At the ML-r2SCAN meta-GGA level, the (001) surface of BaMgMoO5 (C2/m, monoclinic) shows a surface formation energy of 0.5 J m-2. At the ML-r2SCAN meta-GGA level, the (01-12) surface of Ti6Ge2N9 (P-3m1, trigonal) shows a surface formation energy of 1.5 J m-2. According to ML-r²SCAN+rVV10, the (10-2) surface of seleninyl difluoride (P1, triclinic) has a surface formation energy of 0.2 J m-2. At the ML-r²SCAN+rVV10 level, the (101) surface of Mo5Se14F2 (Cm) shows a surface formation energy of 0.4 J m-2. At the ML-r2SCAN meta-GGA level, the (010) surface of PdBaS (Pca2_1, orthorhombic) shows a surface formation energy of 0.5 J m-2. At the ML-r2SCAN meta-GGA level, the (11-22) surface of MnP4Ga (P-3m1, trigonal) shows a surface formation energy of 0.7 J m-2. At the ML-GGA-PBEsol level, the (021) surface of Ta11RuP24 (C2, monoclinic) shows a surface formation energy of 1.7 J m-2. At the ML-r2SCAN meta-GGA level, the (112) surface of In4AgZn3 (P4/mmm) shows a surface formation energy of 0.5 J m-2. At the ML-r2SCAN meta-GGA level, the (332) surface of As4Si3 (I-43d, cubic) shows a surface formation energy of 0.8 J m-2. According to ML-r2SCAN meta-GGA, the (121) surface of InAl4As5 (I-4, tetragonal) has a surface formation energy of 0.8 J m-2. At the ML-r2SCAN meta-GGA level, the (010) surface of NaLiMg2Cd2In2S8 (P-1) shows a surface formation energy of 0.4 J m-2. According to ML-r2SCAN meta-GGA, the (01-18) surface of NiHf2Zn9 (R3m, rhombohedral) has a surface formation energy of 1.5 J m-2. At the ML-r2SCAN meta-GGA level, the (010) surface of Ti3Sb2 (Immm, orthorhombic) shows a surface formation energy of 1.0 J m-2. According to ML-r2SCAN meta-GGA, the (100) surface of Ca3Ag4Si3 (P4/mmm, tetragonal) has a surface formation energy of 1.0 J m-2. At the ML-r2SCAN meta-GGA level, the (10-11) surface of Na3AlSe3 (P6_3/m, hexagonal) shows a surface formation energy of 0.3 J m-2. According to ML-r2SCAN meta-GGA, the (110) surface of CaIrAs (I4_1md, tetragonal) has a surface formation energy of 1.0 J m-2.